Note: every value here is a machine-learned estimate of the named method's result; none was calculated or measured. Some random noise has been added.

For the Bi(0001)/CoSi2(111) (fluorite structure) interface with 4.1e14 atoms/cm² of C (remark: not checked against measurements), the ML-estimated r2SCAN relaxed work of separation (impurity left on the energetically preferred surface) is 0.32 J/m2.
Here the neutral-state binding energy for one Au atom in place of a host Si atom and Ni occupying one Si site in adjacent positions in the SiGe, ordered as zinc blende (the real alloy is random) lattice is given by ML-estimated HSE06 as about 0.24 eV.
In the ML-estimated HSE06 description of one Ta atom in an interstitial position as a nearest neighbour of the Fe_i defect in β-Ga2O3, the neutral-pair binding energy is 1.02 eV.
As for the nearest-neighbour pair of the La-on-Si substitution and Au at a site normally held by Si in SiGe (F-43m), the defect-pair binding energy (all species neutral, positive for attraction) with ML-estimated HSE06 comes out at about 0.92 eV.
Method: ML-estimated r2SCAN; property: segregation energy per atom (most stable interface position minus a position inside the semiconductor); structure: an interface between TaV2 and Si(110) containing the H_i defect (remark: an idealized interface); value: -1.38 eV.
Applied to the Cr interstitial paired with Bi occupying one Mg site at nearest-neighbour distance in MgO, ML-estimated HSE06 gives the binding energy (neutral pair relative to its separate neutral parts, positive if bound) as 2.3 eV.
The ML-estimated HSE06 number for the sequential binding energy (energy with which the preformed neutral cluster holds one further neutral interstitial) of a complex of one vacancy and three Zn on adjoining lattice sites in Si (Fd-3m) after capturing an extra F atom between lattice sites is 3.6 eV.
System: a vacant site bordered by one B in substitutional positions in germanium with an interstitial B atom attached; functional: ML-estimated HSE06; capture energy (drop in energy on adding one neutral interstitial to the neutral cluster): about 5.74 eV.
Property: bulk-to-interface transfer energy (dopant energy at the best interface site minus that in the semiconductor); system: the Sn_Si substitutional defect at the interface of Si(110) with an overlayer of YC2 (remark: an idealized interface); ML-estimated r2SCAN value: -0.4 eV.
